Surrogate-model predictions for possibly hypothetical materials (not simulated directly):

Task: estimate the ML-DFT-r2SCAN result for a crystalline NbAlN2/a-ZrO2 stack (remark: a learned potential made the glass; this method failed a lab check).
Answer: eWF 3.8 eV